{"compound": "amorphous Ti40Ta35Al25 oxide", "method": "ML-r²SCAN", "remark": "a learned potential made the glass", "static dielectric constant": 18}
{"compound": "amorphous Zr86Mo14 oxide", "method": "ML-r²SCAN", "remark": "a learned potential made the glass", "static dielectric constant": 23}
{"compound": "TeBiHfSiOx glass (Te:Bi:Hf:Si = 54:35:7:4)", "method": "ML-r²SCAN", "remark": "a learned potential made the glass", "static dielectric constant": 22}
{"compound": "InSiGaOx glass (In:Si:Ga = 47:44:9)", "method": "ML-r²SCAN", "remark": "a learned potential made the glass", "static dielectric constant": 10}
{"compound": "GaZrTiBOx glass (Ga:Zr:Ti:B = 50:40:6:4)", "method": "ML-r²SCAN", "remark": "a learned potential made the glass", "static dielectric constant": 16}
{"compound": "amorphous Si58B28Ca14 oxide", "method": "ML-r²SCAN", "remark": "a learned potential made the glass", "static dielectric constant": 5.0}
{"compound": "Sn–Se–S glass (31 at.% Sn, 65 at.% Se and 4 at.% S)", "method": "ML-r²SCAN", "remark": "a learned potential made the glass", "static dielectric constant": 16}
{"compound": "amorphous B30Si24Fe24Mg22 oxide", "method": "ML-r²SCAN", "remark": "a learned potential made the glass", "static dielectric constant": 6.9}
{"compound": "amorphous Zr82W18 oxynitride with 28% N", "method": "ML-r²SCAN", "remark": "a learned potential made the glass", "static dielectric constant": 25}
{"compound": "amorphous La50Ta18Bi17Si15 oxide", "method": "ML-r²SCAN", "remark": "a learned potential made the glass", "static dielectric constant": 21}
{"compound": "silicon tellurium oxide glass (Si₀.₈₉Te₀.₁₁O₂)", "method": "ML-r²SCAN", "remark": "a learned potential made the glass", "static dielectric constant": 4.5}
{"compound": "HfLaBOx glass (Hf:La:B = 45:37:18)", "method": "ML-r²SCAN", "remark": "a learned potential made the glass", "static dielectric constant": 19}
{"compound": "InTeTaOx glass (In:Te:Ta = 61:21:18)", "method": "ML-r²SCAN", "remark": "a learned potential made the glass", "static dielectric constant": 18}
{"compound": "TaBaAlOx glass (Ta:Ba:Al = 67:17:16)", "method": "ML-r²SCAN", "remark": "a learned potential made the glass", "static dielectric constant": 15}
{"compound": "amorphous Hf34Si31Mg25Al10 oxide", "method": "ML-r²SCAN", "remark": "a learned potential made the glass", "static dielectric constant": 11}
{"compound": "HfAlTiOx glass (Hf:Al:Ti = 66:26:8)", "method": "ML-r²SCAN", "remark": "a learned potential made the glass", "static dielectric constant": 17}